# A fitted model's guesses

When Ra<sub>5</sub>B<sub>4</sub>O<sub>10</sub>F<sub>2</sub> in C2/c, #15 is calculated with ML-r²SCAN (remark: without LO-TO splitting), the top optical phonon is 1355 cm-1.
We ran ML-r2SCAN+U on Mn<sub>2</sub>Mo<sub>3</sub>O<sub>8</sub> in P6<sub>3</sub>mc, #186 (remark: without LO-TO splitting) and found that its top optical phonon is 790 cm-1.
We ran ML-r2SCAN+U on Co<sub>4</sub>TeWO<sub>8</sub> in C2, #5 (remark: without LO-TO splitting) and found that its top optical phonon is 834 cm-1.
When LiErP4O12 in I4/m is calculated with ML-r²SCAN (remark: without LO-TO splitting), the top optical phonon is 1289 cm-1.
When InGaSe3 in Cmc21 is calculated with ML-r2SCAN+rVV10 (remark: without LO-TO splitting), the top optical phonon is 270 cm-1.
When BaTa<sub>2</sub>(As<sub>2</sub>O<sub>7</sub>)<sub>2</sub> in P-1, #2 is calculated with ML-r2SCAN+U (remark: without LO-TO splitting), the top optical phonon is 989 cm-1.
We ran ML-r2SCAN+U on Ca<sub>2</sub>NiO<sub>6</sub> in P4<sub>2</sub>/mnm, #136 (remark: without LO-TO splitting) and found that its top optical phonon is 870 cm-1.
When NaZnNbO4 in P4322 is calculated with ML-r2SCANh (remark: without LO-TO splitting), the top optical phonon is 828 cm-1.